Learned estimates of DFT results.

* R-3m RbSmSe2(0001) on Fm-3m GeTe(100): ML-r²SCAN+rVV10 (remark: this method failed a lab check) ideal work of separation 0.26 J/m^2
* CrB-type TaB(010) deposited on hexagonal Ba$_4$Ta$_2$O$_9$(10$\bar{1}$0): ML-r²SCAN+rVV10 (remark: this method failed a lab check) ideal work of separation 1.17 J/m^2
* half-Heusler NdPdBi(110) deposited on hexagonal WC(10$\bar{1}$0): ML-r²SCAN+rVV10 (remark: this method failed a lab check) ideal work of separation 2.49 J/m^2
* F-43m DyNiSb(110) on P42/mbc SeO2(100): ML-r²SCAN+rVV10 (remark: this method failed a lab check) ideal work of separation 1.99 J/m^2
* hexagonal GaN(0001)A deposited on monoclinic BiVO$_4$(110): ML-r²SCAN+rVV10 (remark: this method failed a lab check) ideal work of separation 1.73 J/m^2
* cubic InSb(100) deposited on orthorhombic SrCO$_3$(101): ML-r²SCAN+rVV10 (remark: this method failed a lab check) ideal work of separation 0.40 J/m^2
* Pm-3m HfIr3(111) on C2/m Y2Si2O7(110): ML-r²SCAN+rVV10 (remark: this method failed a lab check) ideal work of separation 1.53 J/m^2
* monoclinic Nb$_2$Se$_3$(10$\bar{1}$) deposited on hexagonal Zr(0001): ML-r²SCAN+rVV10 (remark: this method failed a lab check) ideal work of separation 2.32 J/m^2
* bcc Na(111) deposited on L12 Ni$_3$Si(111), lattice match 2: ML-r²SCAN+rVV10 (remark: this method failed a lab check) ideal work of separation 1.43 J/m^2
* cubic VH$_2$(111) deposited on fluorite-type UN$_2$(110): ML-r²SCAN+rVV10 (remark: this method failed a lab check) ideal work of separation 1.97 J/m^2
* cubic RhSi(110) deposited on trigonal Rb$_2$PtC$_2$(10$\bar{1}$0): ML-r²SCAN+rVV10 (remark: this method failed a lab check) ideal work of separation 0.59 J/m^2
* cubic NaCl(110) deposited on fcc Au(100): ML-r²SCAN+rVV10 (remark: this method failed a lab check) ideal work of separation 0.58 J/m^2
* cubic Pd$_3$Sn(100) deposited on orthorhombic GeSe(100): ML-r²SCAN+rVV10 (remark: this method failed a lab check) ideal work of separation 1.94 J/m^2
* F-43m ZnSe(110) on Fm-3m Cs2PtCl6(110): ML-r²SCAN+rVV10 (remark: this method failed a lab check) ideal work of separation 0.19 J/m^2
* cubic Si(100) deposited on tetragonal Pb$_2$ZrTiO$_6$(110) [perovskite (100)]: ML-r²SCAN+rVV10 (remark: this method failed a lab check) ideal work of separation 1.63 J/m^2
* orthorhombic BaPd(010) deposited on cubic AlAs(110): ML-r²SCAN+rVV10 (remark: this method failed a lab check) ideal work of separation 0.94 J/m^2
* tetragonal Ba$_4$As$_2$O(001) deposited on trigonal Ag$_2$BaS$_2$(0001): ML-r²SCAN+rVV10 (remark: this method failed a lab check) ideal work of separation 1.13 J/m^2
* hexagonal TiSe(10$\bar{1}$0) deposited on A15 Nb$_3$Au(110): ML-r²SCAN+rVV10 (remark: this method failed a lab check) ideal work of separation 2.89 J/m^2
* C40 NbGe$_2$(10$\bar{1}$0) deposited on tetragonal Cs$_2$HgO$_2$(001): ML-r²SCAN+rVV10 (remark: this method failed a lab check) ideal work of separation 1.08 J/m^2
* P212121 ZnO2H2(010) on Pm-3n Nb3Ge(111): ML-r²SCAN+rVV10 (remark: this method failed a lab check) ideal work of separation 2.47 J/m^2
* F-43m AlAs(110) on F-43m ZnTe(110): ML-r²SCAN+rVV10 (remark: this method failed a lab check) ideal work of separation 0.88 J/m^2
* cubic Li$_2$Te(111) deposited on tetragonal SnO(001): ML-r²SCAN+rVV10 (remark: this method failed a lab check) ideal work of separation 0.25 J/m^2
* fluorite CaF$_2$(111) deposited on cubic TiPtSn(100): ML-r²SCAN+rVV10 (remark: this method failed a lab check) ideal work of separation 0.57 J/m^2
* tetragonal Sm$_2$O$_2$Te(102) deposited on orthorhombic SrBi$_2$Ta$_2$O$_9$(100): ML-r²SCAN+rVV10 (remark: this method failed a lab check) ideal work of separation 1.30 J/m^2
* cubic Rb$_2$O(100) deposited on rhombohedral LaSb$_5$O$_{12}$(10$\bar{1}$1), lattice match 2: ML-r²SCAN+rVV10 (remark: this method failed a lab check) ideal work of separation 1.27 J/m^2
* hexagonal TaB$_2$(10$\bar{1}$1) deposited on orthorhombic PtO$_2$(010): ML-r²SCAN+rVV10 (remark: this method failed a lab check) ideal work of separation 3.76 J/m^2
* rhombohedral CuAlO$_2$(01$\bar{1}$2) deposited on monoclinic SrAl$_4$O$_7$(110): ML-r²SCAN+rVV10 (remark: this method failed a lab check) ideal work of separation 1.40 J/m^2
* R-3m NaHF2(01-12) on I4/mmm Ba2ZrS4(001): ML-r²SCAN+rVV10 (remark: this method failed a lab check) ideal work of separation 0.48 J/m^2
* cubic ScN(100) deposited on tetragonal ScVO$_4$(101): ML-r²SCAN+rVV10 (remark: this method failed a lab check) ideal work of separation 0.95 J/m^2
* trigonal SiO$_2$(10$\bar{1}$0) deposited on rhombohedral AlF$_3$(0001), lattice match 3: ML-r²SCAN+rVV10 (remark: this method failed a lab check) ideal work of separation 2.93 J/m^2
* orthorhombic HfSi(001) deposited on tetragonal PbTiO$_3$(100): ML-r²SCAN+rVV10 (remark: this method failed a lab check) ideal work of separation 1.89 J/m^2
* fergusonite GdNbO$_4$(010) deposited on monoclinic Pt$_3$Si(10$\bar{1}$): ML-r²SCAN+rVV10 (remark: this method failed a lab check) ideal work of separation 1.15 J/m^2